Surrogate-model predictions

1. monoclinic ZrO2, Sb_Zr-Zr_O pair: estimated HSE06 (remark: shallow levels aren't counted) E_C − ε(+7/+5) 3.57 eV
2. 4H-SiC, complex of P at a Si site and the C vacancy: ML-predicted HSE06 (remark: shallow levels aren't counted) +1/0 transition level relative to the CBM (downward) 1.26 eV
3. wurtzite GaN, titanium in place of one gallium atom next to an extra, interstitial fluorine atom: ML-predicted HSE06 (remark: shallow levels aren't counted) transition level below conduction band (+2/+1) 2.97 eV